Predictions of a model fitted to DFT for possibly hypothetical materials

When PbHfO3/KTa0.75Nb0.25O3 on KTaO3(001) is calculated with an ML model of a dielectric-dependent hybrid + spin-orbit coupling (remark: this method failed a lab check), the valence-band offset (first layer minus the second layer) is 0.85 eV.
We ran an ML model of a dielectric-dependent hybrid + spin-orbit coupling on NaNbO3/BaHf0.25Ti0.75O3 on a (001) NaNbO3 substrate (remark: this method failed a lab check) and found that its valence-band offset (first layer minus the second layer) is -0.26 eV.
We ran an ML model of a dielectric-dependent hybrid + spin-orbit coupling on CaHfO3/Ba0.5Pb0.5HfO3 on a (001) BiLuO3 substrate (remark: this method failed a lab check) and found that its valence-band offset (first layer minus the second layer) is -0.71 eV.
When NaTa0.25Sb0.75O3/KNbO3 on a (001) SrTiO3 substrate is calculated with an ML model of a dielectric-dependent hybrid + spin-orbit coupling (remark: this method failed a lab check), the valence-band offset (first layer minus the second layer) is -0.66 eV.
When Ba0.5Ca0.5HfO3/SrTiO3 on SrSnO3(001) is calculated with an ML model of a dielectric-dependent hybrid + spin-orbit coupling (remark: this method failed a lab check), the valence-band offset (first layer minus the second layer) is -0.79 eV.
When β-Al0.5In0.5GaO3/β-Al1.25In0.5Ga0.25O3 on β-Al1.25In0.5Ga0.25O3(−201) is calculated with an ML model of a dielectric-dependent hybrid + spin-orbit coupling (remark: this method failed a lab check), the valence-band offset (first layer minus the second layer) is 0.33 eV.
We ran an ML model of a dielectric-dependent hybrid + spin-orbit coupling on β-Al0.5In0.5GaO3/β-(Al0.375Ga0.625)2O3 on a (010) β-Al1.25In0.25Ga0.5O3 substrate (remark: this method failed a lab check) and found that its valence-band offset (first layer minus the second layer) is 0.24 eV.
When LaAl0.25In0.75O3/LaGaO3 on a (001) YInO3 substrate is calculated with an ML model of a dielectric-dependent hybrid + spin-orbit coupling (remark: this method failed a lab check), the valence-band offset (first layer minus the second layer) is 0.13 eV.
When β-Al0.5In0.25Ga1.25O3/β-(Al0.375Ga0.625)2O3 on a (010) β-In0.5Ga1.5O3 substrate is calculated with an ML model of a dielectric-dependent hybrid + spin-orbit coupling (remark: this method failed a lab check), the valence-band offset (first layer minus the second layer) is 0.05 eV.
When PbZr0.25Ge0.75O3/La0.5Y0.5Al0.5Sc0.5O3 on La0.5Bi0.5Al0.75Sc0.25O3(001) is calculated with an ML model of a dielectric-dependent hybrid + spin-orbit coupling (remark: this method failed a lab check), the valence-band offset (first layer minus the second layer) is 0.92 eV.
When LaSc0.25Lu0.75O3/BaZr0.5Sn0.5O3 on Sr0.5Pb0.5ZrO3(001) is calculated with an ML model of a dielectric-dependent hybrid + spin-orbit coupling (remark: this method failed a lab check), the valence-band offset (first layer minus the second layer) is 0.84 eV.
We ran an ML model of a dielectric-dependent hybrid + spin-orbit coupling on SrSnO3/Ba0.5Sr0.5Zr0.75Sn0.25O3 on a (001) LaScO3 substrate (remark: this method failed a lab check) and found that its valence-band offset (first layer minus the second layer) is -0.06 eV.
When β-AlGaO3/β-Al0.5In0.5LuO3 on a (001) β-Al0.25In0.25Ga1.5O3 substrate is calculated with an ML model of a dielectric-dependent hybrid + spin-orbit coupling (remark: this method failed a lab check), the valence-band offset (first layer minus the second layer) is -0.52 eV.
When LaAl0.75Sc0.25O3/KTaO3 on SrHf0.75Ti0.25O3(001) is calculated with an ML model of a dielectric-dependent hybrid + spin-orbit coupling (remark: this method failed a lab check), the valence-band offset (first layer minus the second layer) is 0.01 eV.
When β-AlGaO3/β-(Al0.75Ga0.25)2O3 on a (010) β-Al1.25Ga0.75O3 substrate is calculated with an ML model of a dielectric-dependent hybrid + spin-orbit coupling (remark: this method failed a lab check), the valence-band offset (first layer minus the second layer) is 0.14 eV.
We ran an ML model of a dielectric-dependent hybrid + spin-orbit coupling on KNbO3/AgTa0.75Sb0.25O3 on a (001) Ba0.5Ca0.5ZrO3 substrate (remark: this method failed a lab check) and found that its valence-band offset (first layer minus the second layer) is -0.01 eV.
We ran an ML model of a dielectric-dependent hybrid + spin-orbit coupling on Y0.5Bi0.5Sc0.5In0.5O3/PbZr0.25Ti0.75O3 on a (001) SrSnO3 substrate (remark: this method failed a lab check) and found that its valence-band offset (first layer minus the second layer) is -0.13 eV.
When LaLuO3/KTaO3 on a (001) SrZr0.75Hf0.25O3 substrate is calculated with an ML model of a dielectric-dependent hybrid + spin-orbit coupling (remark: this method failed a lab check), the valence-band offset (first layer minus the second layer) is 0.14 eV.
When LaAl0.75Y0.25O3/KTaO3 on a (001) KTaO3 substrate is calculated with an ML model of a dielectric-dependent hybrid + spin-orbit coupling (remark: this method failed a lab check), the valence-band offset (first layer minus the second layer) is 0.10 eV.
We ran an ML model of a dielectric-dependent hybrid + spin-orbit coupling on BaSnO3/KNbO3 on AgSbO3(001) (remark: this method failed a lab check) and found that its valence-band offset (first layer minus the second layer) is -0.44 eV.
We ran an ML model of a dielectric-dependent hybrid + spin-orbit coupling on β-Al1.5In0.25Ga0.25O3/β-Al1.25Ga0.75O3 on β-Al0.25Ga1.75O3(010) (remark: this method failed a lab check) and found that its valence-band offset (first layer minus the second layer) is -0.14 eV.
When KNb0.25Sb0.75O3/PbTiO3 on YInO3(001) is calculated with an ML model of a dielectric-dependent hybrid + spin-orbit coupling (remark: this method failed a lab check), the valence-band offset (first layer minus the second layer) is -1.50 eV.
When BiGaO3/SrZr0.25Ti0.75O3 on a (001) LaInO3 substrate is calculated with an ML model of a dielectric-dependent hybrid + spin-orbit coupling (remark: this method failed a lab check), the valence-band offset (first layer minus the second layer) is 0.64 eV.
When β-Al0.25In0.25Ga1.5O3/β-AlIn0.25Ga0.75O3 on β-Ga2O3(010) is calculated with an ML model of a dielectric-dependent hybrid + spin-orbit coupling (remark: this method failed a lab check), the valence-band offset (first layer minus the second layer) is 0.09 eV.
When CaSnO3/PbSn0.75Ti0.25O3 on Ba0.5Pb0.5TiO3(001) is calculated with an ML model of a dielectric-dependent hybrid + spin-orbit coupling (remark: this method failed a lab check), the valence-band offset (first layer minus the second layer) is -1.43 eV.
We ran an ML model of a dielectric-dependent hybrid + spin-orbit coupling on β-Al0.25In0.25Ga1.5O3/β-(Al0.625Ga0.375)2O3 on a (001) β-AlIn0.5Ga0.5O3 substrate (remark: this method failed a lab check) and found that its valence-band offset (first layer minus the second layer) is 0.19 eV.
When PbZrO3/Ba0.5Ca0.5Zr0.25Hf0.75O3 on a (001) PbZrO3 substrate is calculated with an ML model of a dielectric-dependent hybrid + spin-orbit coupling (remark: this method failed a lab check), the valence-band offset (first layer minus the second layer) is 1.22 eV.
We ran an ML model of a dielectric-dependent hybrid + spin-orbit coupling on β-AlGaO3/β-In0.25Ga1.75O3 on β-Al1.25In0.25Ga0.5O3(001) (remark: this method failed a lab check) and found that its valence-band offset (first layer minus the second layer) is -0.16 eV.
When BaTiO3/PbHfO3 on a (001) LaInO3 substrate is calculated with an ML model of a dielectric-dependent hybrid + spin-orbit coupling (remark: this method failed a lab check), the valence-band offset (first layer minus the second layer) is -0.42 eV.
When Ca0.5Pb0.5TiO3/CaHf0.25Sn0.75O3 on a (001) GdScO3 substrate is calculated with an ML model of a dielectric-dependent hybrid + spin-orbit coupling (remark: this method failed a lab check), the valence-band offset (first layer minus the second layer) is 1.94 eV.
We ran an ML model of a dielectric-dependent hybrid + spin-orbit coupling on β-(Al0.75Ga0.25)2O3/β-(In0.125Ga0.875)2O3 on a (001) β-Ga2O3 substrate (remark: this method failed a lab check) and found that its valence-band offset (first layer minus the second layer) is -0.28 eV.
We ran an ML model of a dielectric-dependent hybrid + spin-orbit coupling on Ba0.5Sr0.5HfO3/K0.5Ag0.5NbO3 on a (001) SrZrO3 substrate (remark: this method failed a lab check) and found that its valence-band offset (first layer minus the second layer) is -0.83 eV.